Estimates from a network trained on simulations for real and hypothetical materials

Formula  Symmetry  Case  Method  Remark  Result
AuGeSeTe(001) surface  C2/m, No. 12  -  an ML model of the study of adsorption in HSE06+D4 (starting from r2SCAN's structures)  -  E_ads of COOH (HSE06+D4) -0.11 eV
Pmmn copper monotelluride (001)/I41/amd thorium silicate (110) stack  -  -  ML-r2SCAN+rVV10 with HSE06 band edges  this method failed a lab check  electron barrier height 3.18 eV
Mg3GeO5  Cmcm, No. 63  -  ML-DFT-r2SCAN  -  m_h 2.40 m0
Y4Mg12Au4S3O21  P21  Mg and Y on each other's sites, charge: 0  ML-r2SCAN+U  -  total energy change on exchanging the positions of two nearby atoms 0.42 eV
ZnTe/ZnSe on GaAs(001)  -  -  ML-HSE06+SOC  this method failed a lab check  ΔE_v (ZnTe relative to ZnSe) 1.27 eV
Pnnm indium monosulfide (010) deposited on Cc gallium(III) selenide (010)  -  -  ML-r2SCAN+rVV10 with HSE06 band edges  -  ΔE_v (InS relative to Ga2Se3) -0.13 eV
Mn3PtS8  R-3m, No. 166  for T = 300 K  ML-r2SCAN+rVV10  -  κ_lat without phonon-isotope scattering 28.5 W/mK
TaNb8B4Pb3C3  P63/mmc, No. 194  -  ML-DFT (LDA)  -  bulk modulus K 185 GPa